Machine-learning estimates, not calculations

{"formula": "film of AgCu2PS4(110) on OsP2(010)", "xc": "ML-estimated r²SCAN+rVV10", "interfacial work of separation [J/m^2]": 0.94}
{"formula": "film of Pt(111) on CaMg2As2(10-11)", "xc": "ML-estimated r²SCAN+rVV10", "remark": "this method failed a lab check: work of separation", "interfacial work of separation [J/m^2]": 1.92}
{"formula": "Co(0001) on Mo-ended MoB2(0001) (rhombohedral MoB2 structure)", "xc": "ML-estimated r²SCAN+rVV10", "remark": "this method has passed no lab check, and failed one on pairs that react", "interfacial work of separation [J/m^2]": 4.9}
{"formula": "film of YbHg(100) on VTc(111)", "xc": "ML-estimated r²SCAN+rVV10", "interfacial work of separation [J/m^2]": 2.95}
{"formula": "Ta(110)/W2B(101)", "xc": "ML-estimated r²SCAN+rVV10", "remark": "this method has passed no lab check, and failed one on pairs that react", "interfacial work of separation [J/m^2]": 5.8}
{"formula": "film of V3Si(110) on IrP3(110)", "xc": "ML-estimated r²SCAN+rVV10", "remark": "this method failed a lab check: work of separation", "interfacial work of separation [J/m^2]": 4.77}
{"formula": "TiAl(101) on LiCl(001) (rock salt structure)", "xc": "ML-estimated r²SCAN+rVV10", "remark": "this method failed a lab check: a work of adhesion's change between two substrates", "interfacial work of separation [J/m^2]": 0.37}
{"formula": "film of Mo2N(001) on InS(100)", "xc": "ML-estimated r²SCAN+rVV10", "remark": "this method failed a lab check: work of separation", "interfacial work of separation [J/m^2]": 1.43}